# Predictions of a model fitted to DFT for known or invented materials

Calculations on amorphous yttrium tantalum oxide (Y₀.₈₃Ta₀.₁₇O₁.₆₇) with ML-r2SCAN+rVV10 (remark: a learned potential made the glass) yield a volumetric mass density of 5.8 g/cm3.
With ML-r2SCAN+rVV10, we obtain for amorphous tantalum zirconium hafnium silicon oxide (Zr/(Ta+Zr+Hf+Si) = 0.31, Hf/(Ta+Zr+Hf+Si) = 0.1, Si/(Ta+Zr+Hf+Si) = 0.03) (remark: a learned potential made the glass) a volumetric mass density of 7.1 g/cm3.
Calculations on amorphous aluminum zirconium hafnium magnesium oxide (Zr/(Al+Zr+Hf+Mg) = 0.27, Hf/(Al+Zr+Hf+Mg) = 0.15, Mg/(Al+Zr+Hf+Mg) = 0.15) with ML-r2SCAN+rVV10 (remark: a learned potential made the glass) yield a volumetric mass density of 5.0 g/cm3.
Calculations on amorphous Zr-Y-Ir (39 at.% Y and 20 at.% Ir, balance Zr) with ML-r²SCAN (remark: a learned potential made the glass) yield a volumetric mass density of 7.5 g/cm3.
Calculations on amorphous SiBZrON (22.1 at.% Si, 12.1 at.% B, 6 at.% Zr, 30.5 at.% O and 29.3 at.% N) with ML-r2SCAN+rVV10 (remark: a learned potential made the glass) yield a volumetric mass density of 3.0 g/cm3.
With ML-r2SCAN+rVV10, we obtain for amorphous Ti-Ge-Si-O (cation ratio Ti:Ge:Si = 52:33:15) (remark: a learned potential made the glass) a volumetric mass density of 3.6 g/cm3.
With ML-r2SCAN+rVV10, we obtain for amorphous gallium zinc oxide (Zn/(Ga+Zn) = 0.34) (remark: a learned potential made the glass) a volumetric mass density of 5.3 g/cm3.
With ML-r2SCAN+rVV10, we obtain for amorphous Ca39Ti33Al28 oxide (remark: a learned potential made the glass) a volumetric mass density of 3.3 g/cm3.